| compound | space group | method | effective mass of a hole (m*_h) [m0] |
|---|---|---|---|
| CdCo(AsO4)(OH) | Pnma | ML-r²SCAN+U | 5.2 |
| Cs3SbF8 | P63mc, #186 | ML-r2SCAN meta-GGA | 11.0 |